# Estimates from a network trained on simulations for known or invented materials (not simulated directly)

ML-r2SCAN+rVV10 run on CsRb2AsTe3 [P21/c] finished: mean κ_lat at 300 K with no phonon–isotope scattering (r2SCAN phonon BTE) = 0.270 W m⁻¹ K⁻¹
ML-r2SCAN+rVV10 run on BiP2O6F [P21/m] finished: electron effective mass = 1.27 m0
ML-r²SCAN run on CdHf on amorphous HfSiO4 with 2 O/nm² between them (remark: a learned potential made the glass; this method failed a lab check) finished: EWF = 3.99 eV
an ML model of the study of adsorption in HSE06+D4 (starting from r2SCAN's structures) run on ZrMgLi2S4(0 1 0) surface [Pmn2_1, orthorhombic] finished: HSE06-D4 Ead of O = 1.79 eV